{"formula": "monolayer SnSe2 on ZrSiSe", "xc": "ML-r2SCAN+rVV10 with HSE06 band edges", "remark": "this method failed a lab check", "Schottky barrier height for electrons [eV]": 0.2}
{"formula": "P4mm BaTiO3 (110) on an Aem2 Bi2TeO5 (100) substrate", "xc": "ML-r2SCAN+rVV10 with HSE06 band edges", "hole barrier from BaTiO3 into Bi2TeO5 [eV]": -0.7}
{"formula": "1L-HfS2 supported on IrTe2", "xc": "ML-r2SCAN+rVV10 with HSE06 band edges", "remark": "this method failed a lab check", "Schottky barrier height for electrons [eV]": 0.3}
{"formula": "amorphous aluminum titanium magnesium oxide (Ti/(Al+Ti+Mg) = 0.17, Mg/(Al+Ti+Mg) = 0.13)", "xc": "ML-r2SCAN+rVV10", "remark": "a learned potential made the glass", "E_form [eV/atom]": -3.2}
{"formula": "K3P6N11", "sg": "P4132", "xc": "ML-r²SCAN", "electron band mass [m_0]": 0.6}
{"formula": "Sr3SiO5", "sg": "P21", "case": "interstitial O", "xc": "ML-r2SCAN with HSE06 band edges", "remark": "further charges may be stable", "(+1/0) CTL above the VBM [eV]": 0.6}
{"formula": "Al3ScBa", "sg": "I-42d", "xc": "ML-HSE06", "predicted band gap [eV]": 0.0}
{"formula": "amorphous silicon bismuth oxide (Si0.8Bi0.2O1.9)", "xc": "ML-r2SCAN+rVV10", "remark": "a learned potential made the glass", "mass density [g cm⁻³]": 3.5}